Estimates for ideal, clean interfaces

1. rhombohedral copper indium oxide (01-12) covered by cubic niobium carbide (100): ML-estimated r²SCAN+rVV10 (remark: this method failed a lab check: work of separation) ideal work of separation 1.8 J m-2
2. B-terminated aluminium diboride-structured zirconium diboride (0001) with a rhodium(111) overlayer: ML-estimated r²SCAN+rVV10 (remark: this method has passed no lab check, and failed one on pairs that react) ideal work of separation 5.4 J m-2